Estimates from a network trained on simulations for real and hypothetical materials

Calculations on the (20-1) surface plane of MgMnO6Si2 (space group C2/c) (from the bulk band edges) with ML-hybrid DFT (HSE06) yield an IP of 6.42 eV.
Calculations on 91.3SiO2-8.7La2O3 glass (mol%) with ML-r2SCAN with HSE06's shift (remark: a learned potential made the glass; this method failed a lab check) yield an estimated optical gap E_opt from Tauc extrapolation of 6.60 eV.